Properties predicted by machine learning:

ML-r2SCAN+rVV10 run on a-La₀.₇₂Hf₀.₁₈Sc₀.₁O₁.₅₉ (remark: a learned potential made the glass) finished: density = 6.61 g/cm³